Machine-learning estimates, not calculations

SrSn(010) [Cmcm] covered by YbHg(110) [Pm-3m] by estimated r2SCAN+rVV10 -> ideal work of separation 1.23 J m-2
BaTiO3(100) [P4mm] covered by V(110) [Im-3m] by estimated r2SCAN+rVV10 (remark: this method failed a lab check: work of separation) -> ideal work of separation 3.25 J m-2
PtAl(111) [P213] covered by Mg(0001) [P63/mmc] by estimated r2SCAN+rVV10 -> ideal work of separation 2.8 J m-2
ScAlN2(010) [Pmc21] [wurtzite (10-10)] covered by Nb3B4(001) [Immm] by estimated r2SCAN+rVV10 (remark: this method failed a lab check: work of separation) -> ideal work of separation 2.52 J m-2
Sb2S3(100) [Pnma] covered by RuO2(100) [P42/mnm] by estimated r2SCAN+rVV10 (remark: this method failed a lab check: work of separation) -> ideal work of separation 0.6 J m-2
NbB(001) [Cmcm] covered by Na(100) [Im-3m] by estimated r2SCAN+rVV10 -> ideal work of separation 1.26 J m-2
TaSi2(10-10) [P6422] covered by TaGe2(10-10) [P6222] by estimated r2SCAN+rVV10 -> ideal work of separation 4 J m-2
P63/mmc Os(10-10) on I41/amd Mg2NF(001) by estimated r2SCAN+rVV10 (remark: this method failed a lab check: work of separation) -> ideal work of separation 2.04 J m-2
Fm-3m Ag(100) on P4/mbm Hf3Si2(110) by estimated r2SCAN+rVV10 -> ideal work of separation 3.15 J m-2
BaSnO3(110) [Pm-3m] covered by Cu(110) [Fm-3m] by estimated r2SCAN+rVV10 (remark: this method failed a lab check: work of separation) -> ideal work of separation 1.62 J m-2
Ti2N(110) [P42/mnm] covered by Pd2B(010) [Pnnm] by estimated r2SCAN+rVV10 -> ideal work of separation 4.41 J m-2
Na(100) [Im-3m] covered by ThGe(100) [Fm-3m] by estimated r2SCAN+rVV10 -> ideal work of separation 0.81 J m-2
AlP(110) [F-43m] covered by SnF4(001) [I4/mmm] by estimated r2SCAN+rVV10 -> ideal work of separation 1.37 J m-2
Te(10-10) [P3121] covered by V(110) [Im-3m] by estimated r2SCAN+rVV10 (remark: this method failed a lab check: work of separation) -> ideal work of separation 3.09 J m-2
CuS2(100) [Pa-3] covered by ZrSiSe(001) [P4/nmm] by estimated r2SCAN+rVV10 -> ideal work of separation 0.29 J m-2
BaPbO3(001) [Imma] covered by LiPd(10-10) [P-6m2] by estimated r2SCAN+rVV10 (remark: this method failed a lab check: work of separation) -> ideal work of separation 2.42 J m-2
Cu2CdSiTe4(110) [I-42m] covered by BaBiO3(111) [C2/m] by estimated r2SCAN+rVV10 -> ideal work of separation 0.8 J m-2
P213 PtAl(100) on P42/mnm TaO2(100) by estimated r2SCAN+rVV10 -> ideal work of separation 1.56 J m-2
Hf3Si2(100) [P4/mbm] covered by Sn(101) [I41/amd] by estimated r2SCAN+rVV10 -> ideal work of separation 2.62 J m-2
LaGaO3(001) [Pnma] covered by K2SiF6(110) [Fm-3m] by estimated r2SCAN+rVV10 -> ideal work of separation 0.53 J m-2
Tc(10-11) [P63/mmc] covered by Co2MnSn(111) [Fm-3m] by estimated r2SCAN+rVV10 -> ideal work of separation 4.99 J m-2
Mg3Sb2(0001) [P-3m1] covered by Ti2GaN(0001) [P63/mmc] by estimated r2SCAN+rVV10 (remark: this method failed a lab check: work of separation) -> ideal work of separation 2.81 J m-2
Re(0001)/ZnO(11−20) stack by estimated r2SCAN+rVV10 (remark: this method failed a lab check: a work of adhesion's change between two substrates) -> ideal work of separation 2 J m-2
Pd7Se4(100) [P21212] covered by HoHg(110) [Pm-3m] by estimated r2SCAN+rVV10 -> ideal work of separation 2.97 J m-2
ScAlN2(010) [Pmc21] [wurtzite (10-10)] covered by Co2FeAl(110) [Fm-3m] by estimated r2SCAN+rVV10 (remark: this method failed a lab check: work of separation) -> ideal work of separation 1.8 J m-2
R-3m AgScO2(11-20) on P63mc GaN(10-10) by estimated r2SCAN+rVV10 -> ideal work of separation 2.18 J m-2
BaF2(111) [Fm-3m] covered by Zr2InN(0001) [P63/mmc] by estimated r2SCAN+rVV10 (remark: this method failed a lab check: work of separation) -> ideal work of separation 0.58 J m-2
Cd(0001)/polar orthorhombic hafnia-type HfO2(210) stack by estimated r2SCAN+rVV10 (remark: this method failed a lab check: a work of adhesion's change between two substrates) -> ideal work of separation 0.74 J m-2
Ba3Nb2O8(01-12) [R-3m] covered by CaWO4(101) [I41/a] by estimated r2SCAN+rVV10 -> ideal work of separation 1.08 J m-2
Pm-3m HoHg(110) on P63/mmc Os(0001) by estimated r2SCAN+rVV10 -> ideal work of separation 3.42 J m-2
Sr(111)/HfSi(111) stack by estimated r2SCAN+rVV10 (remark: this method has passed no lab check, and failed one on pairs that react) -> ideal work of separation 1.62 J m-2
NiF2(110) [P42/mnm] covered by Na2S(110) [Fm-3m] by estimated r2SCAN+rVV10 -> ideal work of separation 1.12 J m-2